Crystal & Space group & System & Theory & Remark & Result \\
\hline
ML ZrNCl/CuZn(110) interface & - & - & ML-r²SCAN+rVV10 & - & unrelaxed work of separation 0.3 J/m² \\
Sc9FeTe5 & P42/nbc & - & ML-r²SCAN & - & mean linear thermal expansion at 300 K 13 ppm/K \\
Sr0.5Pb0.5Ti0.75Ge0.25O3–NaTa0.5Sb0.5O3 heterointerface on a (001) La0.5Y0.5AlO3 substrate & - & - & an ML model of a dielectric-dependent hybrid + spin-orbit coupling & this method failed a lab check & hole barrier from the first layer into the second 2.0 eV \\
Pd(001) on HfC(001) (rock salt structure) & - & - & ML-r²SCAN+rVV10 & this method failed a lab check & work of separation 3.4 J/m² \\
Ca3Al2Ni4Ag3Pd4 & I4/mmm & - & ML-r²SCAN & - & estimated band gap 0.0 eV \\
V3GeSb2 & P6/mmm & (21-31) surface & ML-r²SCAN & - & work function 4.4 eV \\
YNiS3 & Pnma & (021) surface & ML-r²SCAN & - & surface energy 0.7 J/m² \\
C30H30N2O16Al2 & P-1 & - & ML-r²SCAN+rVV10 & - & hole mass 14 m_e \\
(310)-oriented SiSe2 surface & Ibam & - & ML-r²SCAN & - & surface energy 0.0 J/m² \\
NiPdTe2 & P-3m1 & (01-12) surface & ML-PBEsol & - & work function 4.8 eV \\
olivine-type BeAl2O4(100)–Sb(0001) interface & - & - & ML-r²SCAN+rVV10 & this method failed a lab check & work of separation 0.5 J/m² \\
PbSb2O6(11-20) [P-31m]/GdGaO3(001) [Pnma] interface & - & - & ML-r²SCAN+rVV10 with HSE06 band edges & 4f levels left out & valence offset (film less substrate) 0.6 eV \\
amorphous Se-Ge-Ga (41 at.% Ge and 11 at.% Ga, balance Se) & - & - & ML-r²SCAN+rVV10 & a learned potential made the glass & density 4.8 g/cm³ \\
Mg13Cd4Al12 & I-43m & - & ML-PBEsol & - & formation energy 0.0 eV per atom \\
SrF2(111) [Fm-3m]/Y2Ge2O7(001) [P43212] interface & - & - & ML-r²SCAN+rVV10 with HSE06 band edges & - & valence offset (film less substrate) -1.8 eV \\
Fe & Fm-3m & Mg as a dilute alloying solute & ML-r²SCAN & - & heat of solution from its element 1.1 eV \\
amorphous Se-Si-Ga (19 at.% Si and 18 at.% Ga, balance Se) & - & - & an ML model of a learned potential & - & density 3.7 g/cm³ \\
Si7Ge & Fm-3m & - & ML-PBEsol & - & shear modulus 58 GPa \\
Zr2Cu contact to ZnS(001) & - & - & ML-r²SCAN & - & interface energy -0.9 J/m² \\
amorphous Ta-Si-Hf-Bi-O (cation ratio Ta:Si:Hf:Bi = 55:18:15:12) & - & - & ML-r²SCAN+rVV10 & a learned potential made the glass & formation energy -3.0 eV/atom \\
Cs3Na3Zr3Ag2SnSe12 & Cmcm & - & ML-r²SCAN+rVV10 & - & estimated band gap 1.0 eV \\
Mo2N(101) [I41/amd] on a LiF(100) [Fm-3m] substrate & - & - & ML-r²SCAN+rVV10 & this method failed a lab check & work of separation 0.7 J/m² \\
Lu2Au2Th & C2/c & (110) surface & ML-RPBE & - & adsorption energy of N by RPBE -2.3 eV \\
InAs–Al0.375Ga0.625As0.375Sb0.625 heterointerface on a (110) InAs0.3125P0.6875 substrate & - & - & ML-HSE06 + spin-orbit coupling & this method failed a lab check & hole barrier from the first layer into the second -0.2 eV \\